Calculated results with some random noise added

β-Ga2O3, complex of substitutional Si on the Ga site and a single Zn atom replacing Ga at nearest-neighbour separation; approximate HSE06; +1/0 level relative to the VBM: 0.28 eV